Neural-network predictions for materials that may not exist

[ML-r2SCAN meta-GGA] crystalline Cr/a-HfSiO4 gate stack, with 7 interfacial O atoms per nm² (remark: a learned potential made the glass): unrelaxed W_ad = 0.93 J m-2
[ML-r2SCAN meta-GGA] largely disordered AuAg/a-Al2O3 gate stack, with 4.5 interfacial O atoms per nm² (remark: a learned potential made the glass): unrelaxed W_ad = 2.48 J m-2
[ML-r2SCAN meta-GGA] largely disordered Au3Ca on amorphous ZrO2 with 2 O/nm² between them (remark: a learned potential made the glass): unrelaxed W_ad = 2.66 J m-2
[ML-r2SCAN meta-GGA] PbTc on amorphous ZrO2 (remark: a learned potential made the glass): unrelaxed W_ad = 0.27 J m-2
[ML-r2SCAN meta-GGA] largely disordered Zr3Ca/a-HfO2 gate stack (remark: a learned potential made the glass): unrelaxed W_ad = 3.90 J m-2
[ML-r2SCAN meta-GGA] Au3La/a-ZrO2 gate stack, with 7 interfacial O atoms per nm² (remark: a learned potential made the glass): unrelaxed W_ad = 3.61 J m-2
[ML-r2SCAN meta-GGA] crystalline RhRu/a-HfO2 gate stack, with 2 interfacial O atoms per nm² (remark: a learned potential made the glass): unrelaxed W_ad = 1.68 J m-2
[ML-r2SCAN meta-GGA] Ti3Ru on amorphous HfSiO4 (remark: a learned potential made the glass): unrelaxed W_ad = 2.87 J m-2
[ML-r2SCAN meta-GGA] crystalline Hf3AlC4/a-ZrO2 gate stack (remark: a learned potential made the glass): unrelaxed W_ad = 3.82 J m-2
[ML-r2SCAN meta-GGA] Ta3Ni/a-HfO2 gate stack (remark: a learned potential made the glass): unrelaxed W_ad = 3.27 J m-2
[ML-r2SCAN meta-GGA] RuTa on amorphous ZrO2 with 2 O/nm² between them (remark: a learned potential made the glass): unrelaxed W_ad = 3.58 J m-2
[ML-r2SCAN meta-GGA] Pb3Ru/a-HfO2 gate stack (remark: a learned potential made the glass): unrelaxed W_ad = 0.21 J m-2
[ML-r2SCAN meta-GGA] crystalline TiMoN2/a-Al2O3 gate stack, with 2 interfacial O atoms per nm² (remark: a learned potential made the glass): unrelaxed W_ad = 2.75 J m-2
[ML-r2SCAN meta-GGA] crystalline WZrN2/a-Al2O3 gate stack, with 2 interfacial O atoms per nm² (remark: a learned potential made the glass): unrelaxed W_ad = 2.97 J m-2
[ML-r2SCAN meta-GGA] CuRu on amorphous Al2O3 with 4.5 O/nm² between them (remark: a learned potential made the glass): unrelaxed W_ad = 2.06 J m-2
[ML-r2SCAN meta-GGA] PbTa on amorphous Al2O3 (remark: a learned potential made the glass): unrelaxed W_ad = 0.25 J m-2
[ML-r2SCAN meta-GGA] Mo3Co/a-SiO2 gate stack (remark: a learned potential made the glass): unrelaxed W_ad = 1.67 J m-2
[ML-r2SCAN meta-GGA] AuRe on amorphous ZrO2 (remark: a learned potential made the glass): unrelaxed W_ad = 0.62 J m-2
[ML-r2SCAN meta-GGA] largely disordered NiTa/a-HfO2 gate stack (remark: a learned potential made the glass): unrelaxed W_ad = 3.52 J m-2
[ML-r2SCAN meta-GGA] Pt3Pd/a-SiO2 gate stack (remark: a learned potential made the glass): unrelaxed W_ad = 0.43 J m-2
[ML-r2SCAN meta-GGA] Os3Hf/a-Al2O3 gate stack, with 7 interfacial O atoms per nm² (remark: a learned potential made the glass): unrelaxed W_ad = 2.60 J m-2
[ML-r2SCAN meta-GGA] Cr3Ir/a-Al2O3 gate stack (remark: a learned potential made the glass): unrelaxed W_ad = 2.35 J m-2
[ML-r2SCAN meta-GGA] Mo3Sn on amorphous ZrO2 with 4.5 O/nm² between them (remark: a learned potential made the glass): unrelaxed W_ad = 2.51 J m-2
[ML-r2SCAN meta-GGA] crystalline Cr3Hf/a-SiO2 gate stack (remark: a learned potential made the glass): unrelaxed W_ad = 2.91 J m-2
[ML-r2SCAN meta-GGA] NiHf/a-ZrO2 gate stack (remark: a learned potential made the glass): unrelaxed W_ad = 3.78 J m-2
[ML-r2SCAN meta-GGA] crystalline Hf3Ta/a-ZrO2 gate stack (remark: a learned potential made the glass): unrelaxed W_ad = 4.60 J m-2
[ML-r2SCAN meta-GGA] Tc3Pt on amorphous ZrO2 with 2 O/nm² between them (remark: a learned potential made the glass): unrelaxed W_ad = 2.70 J m-2
[ML-r2SCAN meta-GGA] crystalline W3AlN4 on amorphous ZrO2 with 7 O/nm² between them (remark: a learned potential made the glass): unrelaxed W_ad = 4.62 J m-2
[ML-r2SCAN meta-GGA] crystalline Mo3Be/a-HfO2 gate stack (remark: a learned potential made the glass): unrelaxed W_ad = 2.54 J m-2
[ML-r2SCAN meta-GGA] crystalline Sc on amorphous ZrO2 with 7 O/nm² between them (remark: a learned potential made the glass): unrelaxed W_ad = 4.16 J m-2
[ML-r2SCAN meta-GGA] crystalline NbTaN2 on amorphous HfO2 with 2 O/nm² between them (remark: a learned potential made the glass): unrelaxed W_ad = 4.07 J m-2
[ML-r2SCAN meta-GGA] largely disordered RhTi/a-HfO2 gate stack, with 4.5 interfacial O atoms per nm² (remark: a learned potential made the glass): unrelaxed W_ad = 4.01 J m-2